Compound & Symmetry & Theory & Transverse sound speed [km/s] \\
\hline
Al11AgAs6Se2S6 & P-1 & ML-DFT-r2SCAN & 2.85 \\
tetragonal Zr$_{4}$Al$_{6}$GaNi$_{9}$Pt & P4/mcc & ML-DFT-r2SCAN & 2.83 \\
tetragonal Ba$_{3}$Sr$_{2}$Y$_{6}$MnO$_{15}$ & I$\bar{4}$ & ML-DFT-r2SCAN & 3.24 \\
hexagonal Mg$_{2}$IrAg intermetallic & P6$_{3}$/mmc & ML-DFT-r2SCAN & 1.97 \\
tetragonal Zr$_{5}$NbLa$_{4}$ intermetallic & P4/mmm & ML-DFT-r2SCAN & 1.97 \\
ZrMn6RuSn5 & Amm2 & ML-DFT-r2SCAN & 2.55 \\
monoclinic lithium indium bromide (LiInBr$_{4}$) & P2$_{1}$/c & ML-r2SCAN+rVV10 & 1.37 \\
rhombohedral GaAl$_{2}$Ag intermetallic & R$\bar{3}$m & ML-DFT-r2SCAN & 2.30 \\
SbCo4 & I4/m & ML-DFT-r2SCAN & 2.35 \\
orthorhombic La$_{6}$V$_{5}$Sn intermetallic & Cmmm & ML-DFT-r2SCAN & 1.93 \\
CaZrN2 & Pnma & ML-DFT-r2SCAN & 3.98 \\
cubic La$_{4}$Pd$_{6}$Bi$_{7}$ intermetallic & Im$\bar{3}$m & ML-r2SCAN+rVV10 & 1.66 \\
YBSe3 & Cmc21 & ML-r2SCAN+rVV10 & 1.86 \\
tetragonal YAuSSe$_{2}$ & P4/nmm & ML-r2SCAN+rVV10 & 1.75 \\
triclinic C$_{5}$H$_{5}$CoN$_{5}$O$_{3}$ & P$\bar{1}$ & ML-r2SCAN+rVV10 & 2.45 \\
cubic strontium rhodium hydride (SrRhH$_{3}$) & Pm$\bar{3}$m & ML-DFT-r2SCAN & 3.03 \\
orthorhombic chromium cobalt arsenide (Cr$_{3}$CoAs$_{2}$) & Amm2 & ML-DFT-r2SCAN & 2.92 \\
trigonal calcium lanthanum rhodium oxide (Ca$_{3}$LaRh$_{2}$O$_{9}$) & P$\bar{3}$m1 & ML-DFT-r2SCAN & 3.44 \\
Mo3Ti4(PO4)6 & P-1 & ML-r2SCAN+U & 3.85 \\
monoclinic RbTiO(NO$_{3}$)$_{3}$ & P2$_{1}$ & ML-r2SCAN+rVV10 & 1.69 \\
Ca4BeZn4Si2Sb8 & P21/m & ML-r2SCAN+rVV10 & 2.25 \\
Ti4Nb5V4Ga2W5 & P4/mmm & ML-DFT-r2SCAN & 2.36 \\
orthorhombic Pd$_{5}$Au intermetallic & Cmmm & ML-DFT-r2SCAN & 1.93 \\
monoclinic gallium tin selenide (Ga$_{4}$SnSe$_{7}$) & Pc & ML-r2SCAN+rVV10 & 1.89 \\